Surrogate-model predictions

| Formula | Space group | Case | Functional | Migration barrier [eV] |
|---|---|---|---|---|
| ZnO | P63mc | Cu migration by the interstitial mechanism, wurtzite, charge +2 | ML-estimated DFT-HSE06 | 0.58 |
| bixbyite O3Sc2 | - | V_O-mediated Te_O diffusion, doubly negative | ML-predicted DFT-HSE06 | 3.44 |
| 4H-CSi | - | V_C-mediated Ta_C diffusion, net charge 0 | estimated DFT-r2SCAN | 4.78 |
| θ-Al2O3 | - | C hopping between interstitial positions, net charge +4 | surrogate DFT-r2SCAN | 1.71 |
| monoclinic O2Zr | - | W hopping between interstitial positions, net charge +4 | estimated DFT-r2SCAN | 2.39 |
| bixbyite In2O3 | - | C hopping between interstitial positions, net charge +4 | estimated DFT-r2SCAN | 1.7 |
| zircon-type O4SiZr | - | La hopping between interstitial positions, triply positive | ML-predicted DFT-r2SCAN | 1.35 |
| AlN | P63mc | Se migration by the vacancy mechanism, wurtzite, on N's site, paired with a vacancy of N, charge +2 | ML-estimated DFT-r2SCAN | 4.73 |
| C | Fd-3m | Nb migration by the interstitial mechanism, diamond-cubic, charge +1 | surrogate DFT-r2SCAN | 3.19 |
| zinc-blende TeZn | - | vanadium hopping between interstitial positions, doubly positive | surrogate DFT-HSE06 | 1.29 |
| diamond-cubic Ge | - | Ni hopping between interstitial positions, singly positive | estimated DFT-r2SCAN | 0.16 |
| C54 Si2Ti | - | V_Ti-mediated Au_Ti diffusion | ML-predicted DFT-r2SCAN | 4.55 |